Estimates, from a fitted model

For each compound: ML-estimated Debye temperature [kelvins]; ML-estimated average atomic volume [Å³]; ML-estimated enthalpy of formation [eV atom⁻¹]; ML-estimated Young's modulus E [GPa]
CaLuCu4 = 250 17.44 -0.21 82
Lu2MnNi4Ge2 = 310 15.01 -0.61 160
TbSb2Pd2 = 200 21.0 -0.88 73
Ba2Fe3As2O2 = 290 18.47 -1.39 108
TaRu2C2 = 410 11.09 -0.18 347
BaCo(GeO3)2 = 380 13.87 -2.16 104
LaRh = 180 23.2 -0.71 57
BaGe2Pt2 = 210 21.4 -0.82 85
Lu2Si5O13 = 500 12.61 -3.38 152
Na5RuO6 = 400 12.08 -1.53 76
Al2GeO5 = 720 10.66 -2.93 240
Gd3Al4Co29B10 = 470 10.90 -0.36 243
Ca0.6Ba0.4Pd3Se = 210 18.93 -0.81 89
K4Ge5O12 = 400 14.84 -2.07 84
PrGa4Co = 340 17.73 -0.52 142
ScCu3 = 330 14.01 -0.22 115